Values estimated by a neural network for possibly hypothetical materials:

| Compound | Symmetry | Case | Functional | Remark | Result |
|---|---|---|---|---|---|
| Bi3Ca on amorphous HfO2 | - | - | ML-r²SCAN | a learned potential made the glass | unrelaxed work of adhesion 1.5 J/m² |
| crystalline Ru3WC4/a-HfO2, with 7 interfacial O atoms per nm² | - | - | ML-r²SCAN | a learned potential made the glass | unrelaxed work of adhesion 2.5 J/m² |
| BaY4Au5 | P4/mmm, #123 | neutral Au monovacancy, μ_Au at the Au-rich limit | ML-r²SCAN | - | defect formation energy 1.8 eV |
| glassy (Al2O3)0.76(P2O5)0.24 | - | - | ML-r²SCAN | a learned potential made the glass | static dielectric constant 6.7 |
| Ti4Si3AsSb4 | P-42m, #111 | - | ML-GGA-PBEsol | - | resistivity ρ at 300 K 25 uOhm cm |
| BaNdCuS3 | Cmcm | - | ML-r²SCAN | without LO-TO splitting | highest optical phonon frequency at Γ 295 cm⁻¹ |
| AlSb0.1875As0.8125/ZnTe0.5625S0.4375 interface, strained to InP (001) | - | - | ML-HSE06 + spin-orbit coupling | this method failed a lab check | conduction band offset of the second layer with respect to the first layer 0.1 eV |
| LiPdAlF6 | P4_2nm, #102 | - | ML-r²SCAN | - | hole effective mass 18 m0 |
| AgCuF5 | C2/m, #12 | - | ML-r2SCAN+U | - | predicted E_gap 0.6 eV |
| C12H16N2O5S | P-1, #2 | - | ML-r2SCAN+rVV10 and HSE06 | - | static relative permittivity 4.0 |
| SrTa2N4 | Ama2, #40 | - | ML-r²SCAN | - | ion-clamped dielectric constant (r²SCAN) 7.6 |
| SrGa2Te4 | I422, #97 | - | ML-HSE | - | electronic dielectric constant 7.9 |
| AgScGe2As4 | I-4, #82 | - | ML-r²SCAN | - | bulk modulus B 62 GPa |
| Fm-3m SrO(100) on Pnma LaScO3(001) | - | - | ML-r2SCAN+rVV10 with HSE06 band edges | - | valence band offset of the film with respect to the substrate 0.3 eV |
| amorphous In80Sr20 oxynitride with 95% N | - | - | ML-r2SCAN with HSE06's shift | a learned potential made the glass; this method failed a lab check | predicted Tauc gap energy ET 1.6 eV |
| Sc2ZrRu | Ima2, #46 | - | ML-r²SCAN | - | enthalpy of formation -0.3 eV per atom |
| ZnRe4Si71 | P-43m, #215 | - | ML-r²SCAN | - | hole effective mass 0.6 m0 |
| Ca2Pd6Al | R-3m, #166 | - | ML-r²SCAN | - | plasma frequency 3.9 eV |
| a-Nb0.7Hf0.3O2.35 on top of 4H-SiC | - | - | ML-r2SCAN with hybrid band edges | a learned potential made the glass; this method failed a lab check | ΔEc (barrier for electrons) -0.1 eV |
| Hf5Si3 on ZnS(001) | - | - | ML-r²SCAN | - | interfacial energy γ 0.1 J/m² |
| cubic LaB6 (111) on chalcopyrite AgInTe2 (110) | - | - | ML-r2SCAN+rVV10 with HSE06 band edges | this method failed a lab check | electron Schottky barrier 0.1 eV |
| NbVO4 | Pbcn, #60 | - | ML-HSE | - | predicted E_gap 2.0 eV |
| Ni4Pd5Pt2 | C2/m, #12 | - | ML-r²SCAN | - | plasma frequency 4.7 eV |
| Y3CrBi6Se15 | Pnma, #62 | - | ML-r2SCAN+rVV10 | - | direction-averaged coefficient of linear thermal expansion (CLTE) at room temperature 13 ppm/K |